Estimates from a network trained on simulations for materials that may not exist:

We ran ML-DFT (r2SCAN) on an isolated Si solute atom in Pt (space group No. 191) and found that its impurity solution energy relative to its pure element is -1.51 eV.
We ran ML-r2SCAN+rVV10 on TiTc (100) on a CaSb₂O₆ (10-11) substrate (remark: this method failed a lab check) and found that its work per unit area to separate the interface into two free surfaces is 3.72 J/m^2.
We ran ML-DFT (r2SCAN) on Pb₂TiGeO₆ (space group No. 225) and found that its bulk modulus K is 194 GPa.
When B₃AsP₂ (space group No. 156) is calculated with ML-r2SCAN+rVV10, the r2SCAN-BTE orientationally averaged lattice thermal conductivity at 300 K in the isotopically pure limit is 293 W/(m·K).
We ran ML-r2SCAN+U on Ta6V3Zn10Ni5O36 (space group C2/m) and found that its formation energy per atom is -2.27 eV atom⁻¹.
We ran ML-hybrid DFT (HSE06) on SrY₂Ni₂AgO₈ (space group No. 15) and found that its estimated band gap is 0.05 eV.
When Ru(N₂)₂(CN)₂ (space group No. 42) is calculated with ML-DFT (r2SCAN), the total (electronic + ionic) dielectric constant is 6.45.
We ran ML-hybrid DFT (HSE06) on C_N in Al₂CdSi₂HN₅ (space group No. 157) (remark: further charges may be stable) and found that its acceptor ionization energy (0/−) is 1.45 eV.
We ran ML-r2SCAN+rVV10 on LaBe₂Al₂BO₈ (space group No. 6) and found that its effective mass of a hole (m*h) is 3.14 mₑ.
When ScNiSn(001) (space group No. 62) is calculated with ML-r2SCAN+rVV10, the work function φ is 3.80 eV.
When Ba₄PtCu₃ (space group No. 25) is calculated with ML-DFT (r2SCAN), the plasma frequency is 3.00 eV.
When La₂Rh₄InSb₃ (space group No. 115) is calculated with ML-DFT (r2SCAN), the G-modulus is 33.9 GPa.
We ran ML-DFT (r2SCAN) on amorphous SiPBOx (Si:P:B = 83:13:4) (remark: a learned potential made the glass) and found that its dielectric constant κ (static) is 3.88.
We ran ML-r2SCAN+rVV10 on the (112) surface of La7YSn7GeSb16 (space group P4/nmm) and found that its surface formation energy is 0.76 J/m^2.
We ran ML-r2SCAN+rVV10 with HSE06 band edges on CuInS₂ (101) covered by hexagonal CdS (10-10) and found that its VBO (CdS relative to CuInS₂) is -0.91 eV.
When amorphous As–Se–S (38 at.% As, 11 at.% Se and 51 at.% S) is calculated with ML-r2SCAN+D3 (remark: a learned potential made the glass), the formation energy E_f is -0.05 eV atom⁻¹.
When Ba₂Au₄Zn₃Ga (space group No. 115) is calculated with ML-DFT (r2SCAN), the G-modulus is 13.3 GPa.
We ran ML-HSEsol on Cu₂ZnAl₃AsS₅ (space group No. 81) and found that its estimated band gap is 2.51 eV.
When amorphous Ge–Si–Se (16 at.% Ge, 18 at.% Si and 66 at.% Se) is calculated with an ML model of a learned potential, the mass density is 3.44 g/cm³.
When V_F in LiTaF₆ (space group No. 148) is calculated with ML-DD-RSH-CAM (remark: further charges may be stable), the (+/0) charge transition level above the VBM is 8.92 eV.
When amorphous Ti–As–Te–Se (21 at.% Ti, 9 at.% As, 32 at.% Te and 38 at.% Se) is calculated with ML-r2SCAN+rVV10 (remark: a learned potential made the glass), the mass density is 4.86 g/cm³.
When TlGaSe₂ (space group No. 140) is calculated with ML-DFT (r2SCAN), the r2SCAN-BTE orientationally averaged lattice thermal conductivity at 300 K in the isotopically pure limit is 0.83 W/(m·K).
When amorphous Si0.6Sm0.4N1.2 on Ga2AsSb is calculated with ML-r2SCAN with hybrid band edges (remark: a learned potential made the glass; this method failed a lab check; 4f levels left out), the conduction band offset (Si₀.₆Sm₀.₄N₁.₂ relative to Ga₂AsSb) is 1.81 eV.
When Ca₂BN(201) (space group No. 12) is calculated with ML-DFT (r2SCAN), the work function φ is 2.84 eV.